Estimates, from a fitted model

# ML-estimated Hill shear modulus [GPa]; ML-estimated T_m [K]; ML-estimated hardness [GPa]
MnHg<sub>5</sub>HO<sub>5</sub> (C2/c) is 16 813 1.8
molybdenum monocarbide (MoC) is 240 2913 23
MoS0.25N0.75 is 120 1962 14
F<sub>7</sub>Cs<sub>3</sub>Mn<sub>2</sub> is 20 1054 1.4
Hf2FeNi (Pm-3m) is 59 1669 5.9
CdSb<sub>2</sub> is 16 723 1.9
Ag<sub>3</sub>SnAu<sub>6</sub> is 23 995 2.3
EuP3O7 is 24 991 5.5
P2Ru2Sm is 90 2026 7.1
Tb<sub>0.4</sub>Ce<sub>0.6</sub> is 15 1043 0.46
TaTiV is 40 1881 3.9
scandium(III) selenide (Sc<sub>2</sub>Se<sub>3</sub>) is 34 1813 3.5
Mg0.7Al0.15Ir0.15Te1.6Ge0.4 is 18 1110 2.1